Surrogate-model predictions

formula & method & remark & work of separation [J m-2] \\
\hline
Ir(111) on Ni2Si(101) (Co2Si structure) & estimated r²SCAN+rVV10 & this method has passed no lab check, and failed one on pairs that react & 4.64 \\
Zr2Se(010) [Pnnm]/AcH2(111) [Fm-3m] & estimated r²SCAN+rVV10 & - & 1.65 \\
P63/mmc NiSb(10-10) on Fm-3m Au(111) & estimated r²SCAN+rVV10 & - & 1.5 \\
Pd(001) on LiGaO2(100) (β-NaFeO2 structure) & estimated r²SCAN+rVV10 & this method failed a lab check: a work of adhesion's change between two substrates & 1.81 \\
Sr2TiO4(001) [I4/mmm]/NaRhO2(10-14) [R-3m] & estimated r²SCAN+rVV10 & - & 1 \\
Rh(111) [Fm-3m]/Rb2TeCl6(111) [Fm-3m] & estimated r²SCAN+rVV10 & this method failed a lab check: work of separation & 0.59 \\
R-3c Ni3C(01-12) on I4/mcm Nb5Si3(110) & estimated r²SCAN+rVV10 & - & 4.61 \\
Ti5Al2C3(0001) [R-3m]/InGaP2(112) [P-4m2] [zincblende (110)] & estimated r²SCAN+rVV10 & this method failed a lab check: work of separation & 3.07 \\
SrTl(110) [Pm-3m]/Tb(0001) [P63/mmc] & estimated r²SCAN+rVV10 & - & 1.62 \\
RuO2(101) [P42/mnm]/NbAs(001) [I41md] & estimated r²SCAN+rVV10 & - & 4.27 \\
BeTe(110) [F-43m]/Li2Te(110) [Fm-3m] & estimated r²SCAN+rVV10 & - & 0.2 \\
NdZn(100) [Pm-3m]/SrO(100) [Fm-3m] & estimated r²SCAN+rVV10 & this method failed a lab check: work of separation & 1.61 \\
Co2FeSi(110) [Fm-3m]/NaInSe2(10-14) [R-3m] & estimated r²SCAN+rVV10 & this method failed a lab check: work of separation & 1.22 \\
IrGe(011) [Pnma]/YPt2(100) [Fd-3m] & estimated r²SCAN+rVV10 & - & 3.29 \\
Ru7B3(0001) [P63mc]/LaRh2(100) [Fd-3m] & estimated r²SCAN+rVV10 & - & 3.69 \\
SrTe(100) [Fm-3m]/TeO2(101) [P41212] & estimated r²SCAN+rVV10 & - & 0.75 \\